Surrogate-model predictions

surrogate r2SCAN+rVV10 gives InSe(0001) (P6₃/mmc) deposited on tetragonal CuInSe₂(110) a W_sep of 0.2 J/m^2.